Surrogate-model predictions for possibly hypothetical materials (not simulated directly).

Ag (001)/LiYF4 (101) / ML-r2SCAN+rVV10 with HSE06 band edges / E_c − E_F at the interface: 3.9 eV
amorphous Ti–Ge–Ta–O (24.4 at.% Ti, 6.6 at.% Ge, 2 at.% Ta and 67 at.% O) / ML-r2SCAN+rVV10 (remark: a learned potential made the glass) / Young's modulus: 104 GPa
Al alloyed with Li (T = 550 K) / ML-r2SCAN / grain boundary segregation free energy: -0.2 eV
NiAl (110)/rutile-structured GeO2 (101) / ML-r2SCAN+rVV10 (remark: this method failed a lab check) / interface separation energy: 1.9 J/m^2
cubic NpLaRb2O6 (space group Fm-3m, #225) / ML-r2SCANh / electronic part of the relative permittivity (ε_el): 4.0
Ti3Ru4As4 (space group Pm) / ML-r2SCAN / plasma energy: 1.9 eV
MoGe2 (100) (Pnma)/AgLaOS (001) (P4/nmm) junction / ML-r2SCAN+rVV10 (remark: this method failed a lab check) / work of separation per unit area: 1.5 J/m^2
monolayer Sb2Te3 on Ta2Se / ML-r2SCAN+rVV10 / unrelaxed work of separation W_sep: 0.3 J/m^2
tetragonal Ga2Cu2Y (space group P4/nmm, #129) / ML-r2SCAN / plasma energy: 5.9 eV
amorphous Zr63Sb32Hf5 oxide / ML-r2SCAN with HSE06's shift (remark: a learned potential made the glass; this method failed a lab check) / estimated E_Tauc: 4.4 eV
Mg3TiO5 (space group C2/m) / ML-r2SCAN / estimated E_g: 3.4 eV
Sr5Ca7O18 (space group Cmcm) / ML-r2SCAN / static dielectric constant: 14
β-Al1.25In0.25Ga0.5O3/β-(Al0.25Ga0.75)2O3 heterostructure grown on β-AlGaO3(001) / an ML model of a dielectric-dependent hybrid+SOC (remark: this method failed a lab check) / band offset VBM(β-Al1.25In0.25Ga0.5O3) − VBM(β-Al0.5Ga1.5O3): -0.2 eV
orthorhombic calcium gallium sulfide (CaGa2S4) (space group Cccm, #66) / ML-r2SCAN / static dielectric constant: 11
amorphous Ga–Al–Zn–In–O (26.2 at.% Ga, 8.2 at.% Al, 4.5 at.% Zn, 2 at.% In and 59.1 at.% O) / ML-r2SCAN+rVV10 (remark: a learned potential made the glass) / per-atom formation energy: -2.2 eV atom⁻¹
RbCeNaS3 (space group Cmcm) / ML-r2SCAN+rVV10 / hole effective mass: 2.9 m_0